Machine-learning estimates, not calculations

Compound & System & Method & Energy barrier for diffusion (excluding formation) [eV] \\
\hline
monoclinic ZrO2 & Nb interstitial carrying total charge +5 & estimated r2SCAN & 2.16 \\